Machine-learning estimates, not calculations

Within ML-estimated r²SCAN, vacancy-mediated Ta diffusion on the Sc sublattice in bixbyite scandium oxide [Ia-3, no. 206] (singly negative) is found to have a migration barrier of 3.41 eV. Within ML-HSE06, W migration by the interstitial mechanism in GaAs [F-43m] (zinc-blende, charge +3) is found to have a migration barrier of 1.68 eV. Interstitial Y (Y_i) diffusion in diamond-cubic carbon [Fd-3m, no. 227] (triply positive) was studied in surrogate r²SCAN, where its migration barrier equals 2.7 eV. Within surrogate r²SCAN, interstitial Lu (Lu_i) diffusion in ZnTe (zinc telluride) (triply positive) is found to have a migration barrier of 1.3 eV. Interstitial B (B_i) diffusion in cuprite cuprous oxide [Pn-3m, no. 224] (triply positive) was studied in ML-HSE06, where its migration barrier equals 1.09 eV. Fe migration by the interstitial mechanism in GaN [P63mc] (wurtzite, charge 0) was studied in estimated HSE06, where its migration barrier equals 0.96 eV. Interstitial Sc (Sc_i) diffusion in zinc blende ZnS [F-43m, no. 216] (triply positive) was studied in surrogate r²SCAN, where its migration barrier equals 1.35 eV. Within ML-predicted r²SCAN, vacancy-mediated Si diffusion on the O sublattice in ZnO (zinc oxide) (net charge 0) is found to have a migration barrier of 2.07 eV. Within ML-predicted r²SCAN, interstitial Bi (Bi_i) diffusion in corundum alumina [R-3c, no. 167] (net charge +5) is found to have a migration barrier of 4.62 eV. Within ML-predicted r²SCAN, vacancy-mediated Fe diffusion on the Ti sublattice in rutile titanium dioxide [P4_2/mnm, no. 136] (net charge -4) is found to have a migration barrier of 1.84 eV. Interstitial Zr (Zr_i) diffusion in rhombohedral yttrium oxyfluoride [R-3m, no. 166] (doubly positive) was studied in ML-predicted HSE06, where its migration barrier equals 1.8 eV. Interstitial C (C_i) diffusion in garnet YAG [Ia-3d, no. 230] (net charge +4) was studied in surrogate r²SCAN, where its migration barrier equals 1.44 eV. Within ML-estimated HSE06, interstitial In (In_i) diffusion in monoclinic hafnium oxide [P2_1/c, no. 14] (singly positive) is found to have a migration barrier of 2.18 eV. Within surrogate r²SCAN, interstitial C (C_i) diffusion in tetragonal tin monoxide [P4/nmm, no. 129] (net charge 0) is found to have a migration barrier of 1.29 eV. Vacancy-mediated Mn diffusion on the Al sublattice in AlN (aluminum nitride) (triply negative) was studied in ML-r²SCAN, where its migration barrier equals 2.42 eV. Interstitial Al (Al_i) diffusion in rutile germanium dioxide [P4_2/mnm, no. 136] (singly positive) was studied in surrogate HSE06, where its migration barrier equals 1.25 eV. Within ML-estimated r²SCAN, interstitial Mg (Mg_i) diffusion in tetragonal zirconia [P4_2/nmc, no. 137] (doubly positive) is found to have a migration barrier of 1.52 eV. Within ML-r²SCAN, Ge migration by the vacancy mechanism in MgO [Fm-3m] (rock-salt, on Mg's site, paired with a vacancy of Mg, charge -2) is found to have a migration barrier of 2.21 eV. Vacancy-mediated Ta diffusion on the Si sublattice in C54 titanium disilicide [Fddd, no. 70] was studied in ML-estimated r²SCAN, where its migration barrier equals 1.66 eV. Within surrogate r²SCAN, vacancy-mediated P diffusion on the O sublattice in hexagonal lanthanum oxide [P-3m1, no. 164] (singly negative) is found to have a migration barrier of 2.86 eV. Vacancy-mediated W diffusion on the In sublattice in InP (indium phosphide) (doubly negative) was studied in estimated HSE06, where its migration barrier equals 2.11 eV. Within ML-r²SCAN, vacancy-mediated Mo diffusion on the Si sublattice in orthorhombic nickel monosilicide [Pnma, no. 62] is found to have a migration barrier of 1.86 eV. Within ML-estimated r²SCAN, S migration by the vacancy mechanism in SiC [F-43m] (3C, on C's site, paired with a vacancy of C, charge 0) is found to have a migration barrier of 4.2 eV. Vacancy-mediated Mo diffusion on the N sublattice in TiN (titanium nitride) was studied in ML-estimated r²SCAN, where its migration barrier equals 3.78 eV. Interstitial N (N_i) diffusion in Nb (niobium) was studied in ML-estimated r²SCAN, where its migration barrier equals 1.27 eV. Within ML-r²SCAN, interstitial Ba (Ba_i) diffusion in orthorhombic yttrium fluoride [Pnma, no. 62] (doubly positive) is found to have a migration barrier of 1.67 eV. Vacancy-mediated Ti diffusion on the Zn sublattice in ZnSe (zinc selenide) (net charge 0) was studied in surrogate r²SCAN, where its migration barrier equals 1.55 eV. Interstitial P (P_i) diffusion in bulk 2H-tungsten diselenide [P6_3/mmc, no. 194] (singly positive) was studied in ML-estimated r²SCAN, where its migration barrier equals 1.13 eV. W migration by the interstitial mechanism in AlAs [F-43m] (zinc-blende, charge +3) was studied in ML-HSE06, where its migration barrier equals 1.74 eV. Within ML-estimated r²SCAN, interstitial vanadium diffusion in fluorite-type calcium fluoride [Fm-3m, no. 225] (net charge +5) is found to have a migration barrier of 2.49 eV. Ru migration by the vacancy mechanism in Ni [Fm-3m] (fcc, on Ni's site, paired with a vacancy of Ni) was studied in surrogate r²SCAN, where its migration barrier equals 1.4 eV. Within surrogate r²SCAN, interstitial Co (Co_i) diffusion in zinc blende boron nitride [F-43m, no. 216] (singly positive) is found to have a migration barrier of 1.32 eV.